Properties predicted by machine learning for known or invented materials:

A N substitutional on O in YBO2Se in Cmc2_1 (in the growth that favours it most) was studied in ML-r2SCAN with HSE06 band edges (remark: further charges may be stable), where its defect formation enthalpy with the Fermi energy at midgap equals 0.7 eV. Within ML-r2SCAN+rVV10 with HSE06 band edges, an In substitutional on Ca in Ca5Sn2As6 in Pbam (in the growth that favours it most) (remark: further charges may be stable) is found to have a defect formation enthalpy with the Fermi energy at midgap of 0.7 eV. Within an ML model of the study of a defect (r2SCAN+rVV10, against HSE06's band edges), a P substitutional on S in K4BaY6S12 in C2/m (remark: further charges may be stable) is found to have a mid-gap defect formation energy in the most favourable chemical-potential limit of 1.4 eV. Within ML-r2SCAN with HSE06 band edges, a Cu monovacancy in YCuSe2 in P2_1/c (in the growth that favours it most) (remark: further charges may be stable) is found to have a defect formation enthalpy with the Fermi energy at midgap of -0.2 eV. A Gd substitutional on Zn in Ba6Be2ZnTe9 in C2 (in the growth that favours it most) was studied in ML-r2SCAN+rVV10 with HSE06 band edges (remark: further charges may be stable), where its defect formation enthalpy with the Fermi energy at midgap equals 1.1 eV. Within ML-r2SCAN+rVV10 with HSE06 band edges, a N substitutional on Se in YScSe3 in C2/m (in the growth that favours it most) (remark: further charges may be stable) is found to have a defect formation enthalpy with the Fermi energy at midgap of 1.5 eV. Within ML-r2SCAN with HSE06 band edges, a Br substitutional on O in barium tellurite in P2_1/m (in the growth that favours it most) (remark: further charges may be stable) is found to have a defect formation enthalpy with the Fermi energy at midgap of 1.5 eV. Interstitial H in BeO in P63mc (in the growth that favours it most) was studied in ML-r2SCAN with HSE06 band edges (remark: further charges may be stable), where its defect formation enthalpy with the Fermi energy at midgap equals 3.8 eV. A C substitutional on P in Ca2CuZn2P3 in P6_3/mmc (in the growth that favours it most) was studied in ML-r2SCAN with HSE06 band edges (remark: further charges may be stable), where its defect formation enthalpy with the Fermi energy at midgap equals 1.6 eV. A Sn substitutional on In in KV7In2O21 in P3 (in the growth that favours it most) was studied in ML-r2SCAN with HSE06 band edges (remark: further charges may be stable), where its defect formation enthalpy with the Fermi energy at midgap equals -0.6 eV. Within ML-r2SCAN with HSE06 band edges, Mg on S's site in MgBe3S4 in P-43m (in the growth that favours it most) (remark: further charges may be stable) is found to have a defect formation enthalpy with the Fermi energy at midgap of 2.8 eV. Within ML-r2SCAN+rVV10 with HSE06 band edges, antisite S on the Ti sublattice in Ba4CrTiS8 in Pmc2_1 (in the growth that favours it most) (remark: further charges may be stable) is found to have a defect formation enthalpy with the Fermi energy at midgap of 1.3 eV. Within ML-r2SCAN with HSE06 band edges, a B monovacancy in WBSe3 in R3m (in the growth that favours it most) (remark: further charges may be stable) is found to have a defect formation enthalpy with the Fermi energy at midgap of 1.1 eV. Eu on Hf's site in SrHfO3 in Pnma (in the growth that favours it most) was studied in ML-r2SCAN with HSE06 band edges (remark: further charges may be stable), where its defect formation enthalpy with the Fermi energy at midgap equals 0.5 eV. Within an ML model of the study of a defect (r2SCAN, against HSE06's band edges), an Ir substitutional on Sc in Sc2TiO5 in Cmc2_1 (remark: further charges may be stable) is found to have a mid-gap defect formation energy in the most favourable chemical-potential limit of 1.2 eV. Within an ML model of the study of a defect (r2SCAN+rVV10, against HSE06's band edges), a C substitutional on N in boron nitride in P6_3mc (remark: further charges may be stable) is found to have a mid-gap defect formation energy in the most favourable chemical-potential limit of 0.2 eV.